Surrogate-model predictions

crystal  functional  remark  result
tetragonal Hf₃Si₂ (100)/cubic Rb₂PtCl₆ (100) junction  ML-estimated r2SCAN+rVV10  this method failed a lab check: work of separation  ideal work of separation (W_sep) 1.01 J/m^2
orthorhombic MoP₂ (010)/orthorhombic Ru₄Si₃ (001) junction  ML-estimated r2SCAN+rVV10  -  ideal work of separation (W_sep) 2.81 J/m^2
rhombohedral NaLuS₂ (0001)/tetragonal TmOI (001) junction  ML-estimated r2SCAN+rVV10  -  ideal work of separation (W_sep) 0.32 J/m^2
tetragonal Zr₃Si (100)/orthorhombic MoP₂ (021) junction  ML-estimated r2SCAN+rVV10  -  ideal work of separation (W_sep) 3.35 J/m^2
cubic Y₂Ti₂O₇ (110)/cubic Rb₂Te (110) junction  ML-estimated r2SCAN+rVV10  -  ideal work of separation (W_sep) 0.54 J/m^2
hexagonal Mg (101̄1)/orthorhombic Y₃Ge₅ (010) junction  ML-estimated r2SCAN+rVV10  -  ideal work of separation (W_sep) 1.43 J/m^2
trigonal Sc₂C (0001)/hexagonal AuSn (101̄0) junction  ML-estimated r2SCAN+rVV10  -  ideal work of separation (W_sep) 2.5 J/m^2
tetragonal Ba₂Nb₅O₉ (001)/tetragonal SnO (001) junction  ML-estimated r2SCAN+rVV10  this method failed a lab check: work of separation  ideal work of separation (W_sep) 0.71 J/m^2
Li (110)/δ-MoN-type MoN (101̄1)  ML-estimated r2SCAN+rVV10  this method has passed no lab check, and failed one on pairs that react  separation work 2.6 J/m^2
β-Co (100)/hexagonal MoN (101̄0) junction  ML-estimated r2SCAN+rVV10  -  ideal work of separation (W_sep) 3.97 J/m^2
face-centered cubic Pt (111)/face-centered cubic Al (110) junction  ML-estimated r2SCAN+rVV10  -  ideal work of separation (W_sep) 4.59 J/m^2
monoclinic TaSb₂ (101̄)/B2 PrCd (111) junction  ML-estimated r2SCAN+rVV10  -  ideal work of separation (W_sep) 1.98 J/m^2